monoclinic Ba₂InNbO₆ (C2/m, no. 12)
functional: ML-HSE06
predicted band gap: 5.27 eV

orthorhombic Sr₂AgSb₃ (Fmmm, no. 69)
functional: ML-HSE06
predicted band gap: 0.00 eV

orthorhombic Rb₃Ga₃As₄ (Pnna, no. 52)
functional: ML-HSE06
predicted band gap: 1.43 eV

cubic BaAsO₃ (Pm3̄m, no. 221)
functional: ML-r²SCAN
remark: without LO-TO splitting
top optical phonon: 473 cm⁻¹

HoGa12ReIr5Rh (F-43m)
functional: ML-r²SCAN
bulk modulus: 167 GPa

Ga4SnO7 (Pmn21), at 300 K
functional: ML-r²SCAN
isotopically pure lattice thermal conductivity: 3.9 W/(m K)

Cr₂AlC (0001)/GaP (110) interface
functional: ML-r²SCAN+rVV10 with HSE06 band edges
remark: this method failed a lab check
electron barrier: 1.00 eV

rhombohedral BaGeF₆ (R3̄m, no. 166), germanium-site chromium (CrGe)
functional: ML-HSE06
remark: further charges may be stable
transition level above valence band (0/-1): 3.67 eV

K2Ag2NpS4 (Cm), (010) surface
functional: ML-r²SCAN
ionization potential: 4.31 eV

SrSnO3/AgTaO3 on Ba0.5Pb0.5SnO3(001)
functional: an ML model of a dielectric-dependent hybrid with spin–orbit coupling
remark: this method failed a lab check
hole barrier from the first layer into the second: -1.03 eV

interface of Ca₀.₅Pb₀.₅TiO₃ with BaTiO₃, strained to LaAl₀.₇₅Y₀.₂₅O₃ (001)
functional: an ML model of a dielectric-dependent hybrid with spin–orbit coupling
remark: this method failed a lab check
electron barrier from the first layer into the second: -0.18 eV

W (100)/monolayer SnSe₂ junction
functional: ML-r²SCAN+rVV10 with HSE06 band edges
remark: this method failed a lab check
electron barrier: 0.29 eV